formula; space group; functional; magnetic moment [μB per atom]
Cd3In2S6; Cm; ML-r²SCAN+rVV10; 0.000
orthorhombic Na2GeSiS4; Pmn2_1, #31; ML-SCAN; 0.000
cubic Li2TaSbO6; Fm-3m, #225; ML-r²SCAN; 0.000
rhombohedral HfTeBr3Cl3; R3, #146; ML-r²SCAN; 0.000
Pa3NiLaO6; C2/c; ML-r²SCAN+U; 0.006
tetragonal CdFe2Se4; I-4, #82; ML-r²SCAN; 0.001
monoclinic Li6MoWN6; Cc, #9; ML-r²SCAN+rVV10; 0.000
monoclinic Ba14Mg7Cd15O36; Pc, #7; ML-r²SCAN; 0.000